Surrogate-model predictions for real and hypothetical materials (not first-principles results):

| Crystal | Symmetry | System | Theory | Remark | Result |
|---|---|---|---|---|---|
| CoNi47Ge16 | I4/mmm | neutral Co vacancy, Co-rich | ML-r²SCAN | - | formation energy 0.65 eV |
| melt-quenched amorphous Sn–Ge–Se (28 at.% Sn, 19 at.% Ge and 53 at.% Se) | - | - | ML-r²SCAN+rVV10 | a learned potential made the glass | density ρ 5.10 g/cm^3 |
| orthorhombic AlInN<sub>2</sub> (100) [wurtzite (11-20)]/zinc-blende AlSb (110) interface | - | - | ML-r²SCAN+rVV10 with HSE06 band edges | - | valence-band edge of AlInN<sub>2</sub> above that of AlSb -1.41 eV |
| zirconium manganese silicide ZrMn<sub>4</sub>Si<sub>2</sub> | P4<sub>2</sub>/mnm | Mn diffusion via vacancies, path: the easiest | ML-r²SCAN on a learned potential's paths | - | migration barrier 1.11 eV |